# Properties predicted by machine learning (not first-principles results)

ML-r2SCAN run on Ba3MgRh2O9 (P63/mmc) finished: formation energy per atom = -2.12 eV per atom